Estimates, from a fitted model

# ML-estimated lattice constant a [Angstrom]; ML-estimated Debye temperature Θ_D [kelvin]; ML-estimated volume per atom [Å³ per atom]; ML-estimated Young modulus [gigapascals]
hexagonal N3O [P63/mcm, #193] 7.74, 200, 13.85, 12.2
tetragonal BaMg4Cu2N4 [P4/ncc, #130] 6.32, 440, 14.71, 127
Bi4Ge2.32Si0.68O12 [I-43d] 10.83, 330, 14.84, 102
cubic CsBaF3 [Pm-3m, #221] 4.828, 230, 23.4, 43.6
tetragonal Ba3YO4Cl [I4/mcm, #140] 7.32, 280, 20.6, 85
cubic Tb2Mn2S7 [Fd-3m, #227] 9.14, 310, 20.1, 83
rhombohedral PrAlH6 [R-3m, #166] 5.049, 510, 9.52, 108
Tm4MnCd [F-43m] 11.24, 200, 25.6, 82
trigonal CoHg2(CN)6 [P-3, #147] 8.72, 180, 17.94, 23.0
hexagonal Zr6Sb2Os [P-62m, #189] 7.67, 300, 21.6, 171
Rb3GdS8 [I-42m] 8.63, 200, 27.9, 27.1
Lu4PCd [F-43m] 9.70, 220, 24.1, 103
NdGe2Pt2 [I4/mmm] 4.314, 220, 18.59, 98
cubic Cu2FeMg [Fm-3m, #225] 6.301, 320, 13.61, 107
hexagonal Zr3Sb2O9 [P63/m, #176] 7.61, 410, 13.60, 132
tetragonal DyOs4Sb2 [P42/mnm, #136] 8.00, 250, 17.98, 179
rhombohedral Ba3Ga2As6H6O18 [R-3, #148] 7.49, 300, 13.73, 60
rhombohedral Y7BBr12 [R-3, #148] 12.86, 190, 29.4, 33.9
Cs8Al5F15 [Fd-3] 9.60, 200, 21.1, 33.7
tetragonal EuGe2Ir2 [I4/mmm, #139] 4.153, 230, 18.22, 145
cubic Hf6V4In7As3 [Fm-3m, #225] 7.76, 270, 18.97, 164
tetragonal Hg0.4Fe0.6Cu2GeS4 [I-42m, #121] 5.701, 290, 19.05, 78
rhombohedral CaVCl3SO3 [R-3, #148] 7.55, 240, 20.3, 28.1
cubic V0.71Mo0.29N0.55 [Fm-3m, #225] 4.708, 590, 10.64, 357